Machine-learning estimates, not calculations

ErMg(100)/Pa(110) stack
functional: estimated r²SCAN+rVV10
work of separation: 2.6 J m-2

ZnTe(110)/RbSmO<sub>2</sub>(0001) stack
functional: estimated r²SCAN+rVV10
work of separation: 0.2 J m-2

HoRh(100)/tetragonal YSi<sub>2</sub>(001) stack
functional: estimated r²SCAN+rVV10
work of separation: 4.1 J m-2

RuSi(100)/Pr<sub>2</sub>O<sub>2</sub>S(0001) stack
functional: estimated r²SCAN+rVV10
work of separation: 1.5 J m-2

GeAsSe(001)/ZrGeO<sub>4</sub>(001) stack
functional: estimated r²SCAN+rVV10
work of separation: 0.4 J m-2

Fm-3m InTe(111) on Fm-3m Au(111)
functional: estimated r²SCAN+rVV10
work of separation: 1.6 J m-2

Ti<sub>3</sub>InN(100)/Nb<sub>5</sub>Te<sub>4</sub>(110) stack
functional: estimated r²SCAN+rVV10
work of separation: 1.6 J m-2

Cu(111)/CuAlSe<sub>2</sub>(110) stack
functional: estimated r²SCAN+rVV10
remark: this method failed a lab check: work of separation
work of separation: 1.3 J m-2

TiRe(110)/LaNi<sub>2</sub>(100) stack
functional: estimated r²SCAN+rVV10
work of separation: 3.8 J m-2

PtIn<sub>2</sub>(111)/Ti<sub>6</sub>O(0001) stack
functional: estimated r²SCAN+rVV10
work of separation: 2.8 J m-2

YAg(100)/CaAgAs(10-10) stack
functional: estimated r²SCAN+rVV10
remark: this method failed a lab check: work of separation
work of separation: 2.5 J m-2

TmAu(111)/NbSe<sub>2</sub>(0001) stack
functional: estimated r²SCAN+rVV10
work of separation: 2 J m-2

MoP(10-11)/CuInO<sub>2</sub>(01-12) stack
functional: estimated r²SCAN+rVV10
remark: this method failed a lab check: work of separation
work of separation: 1.8 J m-2

Zr<sub>5</sub>Si<sub>3</sub>(0001)/Nb<sub>2</sub>GaC(0001) stack
functional: estimated r²SCAN+rVV10
work of separation: 4.4 J m-2

Pd<sub>3</sub>S(001)/YCu<sub>5</sub>(0001) stack
functional: estimated r²SCAN+rVV10
work of separation: 3.2 J m-2

cubic CdS(110)/LaCuOS(102) stack
functional: estimated r²SCAN+rVV10
work of separation: 0.8 J m-2